ML estimates for known or invented materials:

[ML-r²SCAN+rVV10] LiSi2BN4 (P21/c): shear modulus μ = 149 GPa
[ML-r²SCAN] ordered Mg₀.₂Cd₀.₈O (C2/m): shear modulus μ = 60 GPa
[ML-r²SCAN] Zr3O3N2 (P-1): shear modulus μ = 76 GPa
[ML-r²SCAN] Hf₃Nb₆Re₃Ge₆Se₂N₄ (P1): shear modulus μ = 86 GPa